Estimated by a model fitted to DFT

According to surrogate HSE06 hybrid DFT, the Mn_{i}-H_{i} associate in cubic Sc2O3 [Ia-3] (remark: shallow levels aren't counted) has a (0/-) thermodynamic transition level below the conduction band edge of 1.13 eV.
At the estimated HSE06 hybrid DFT level, the Sb_{Zr}-Al_{Zr} associate in monoclinic HfZrO4 [Pc] (modeled as an ordered alloy) (remark: shallow levels aren't counted) shows a (2+/+) thermodynamic transition level above the valence band edge of 0.45 eV.